Predictions of a model fitted to DFT for possibly hypothetical materials (not simulated directly)

Compound & Space group & Theory & Result \\
\hline
cubic O₉Sr₂Te₃ & Im3̄ & ML-r2SCAN & modulus of elasticity in tension 91 GPa \\
monoclinic C₁₀ClF₁₁O₃ & Cc & ML-r²SCAN with spin–orbit coupling & r2SCAN band gap with spin-orbit coupling 3.50 eV \\
hexagonal Ag₆In₃Sr₂ & P6̄2m & ML-r2SCAN & R at λ = 550 nm 70.6 % \\
triclinic C₁₂H₁₇NO₄ & P1̄ & ML-r²SCAN+rVV10 shifted to the HSE06 gap & threshold energy for direct absorption of 1 per micrometer 4.25 eV \\
triclinic C₁₀H₁₃Br₂N₃O₄ & P1̄ & ML-r²SCAN+rVV10 shifted to the HSE06 gap & α at 589 nm (direct transitions only) 0.0 per μm \\
Im-3m Fe(100) on Pnnm OsAs2(101) & - & ML-r²SCAN+rVV10 & shortest distance across the interface 2.38 Å \\
orthorhombic Dy₂Ge₅Mn₃ & Pbcm & ML-r2SCAN & ε2^inter(1.25 eV) 25.5 \\
CrNi12Ga3 & P4/mmm & ML-r2SCAN & r.m.s. Fermi speed 2.11 ×10⁵ m/s \\